Surrogate-model predictions

{"formula": "monoclinic ZrO2", "case": "nearest-neighbor pair of a tungsten atom occupying a zirconium site and germanium substituting for zirconium", "xc": "surrogate HSE06", "remark": "shallow levels aren't counted", "transition level above valence band (-1/-2) [eV]": 3.99}
{"formula": "baddeleyite-type HfO2", "case": "one N atom in an interstitial position adjacent to the F_i defect", "xc": "ML-HSE06", "equilibrium binding energy at the conduction band's bottom [eV]": -0.1}
{"formula": "α-Al2O3", "case": "complex of tin replacing an aluminum atom and a titanium atom occupying an aluminum site", "xc": "ML-HSE06", "remark": "shallow levels aren't counted", "transition level above valence band (+1/0) [eV]": 5.48}
{"formula": "4H-SiC", "case": "O on the C sublattice directly beside one Y atom in place of a host C atom", "xc": "estimated HSE06", "binding energy of the pair in charge state +2 [eV]": 1.31}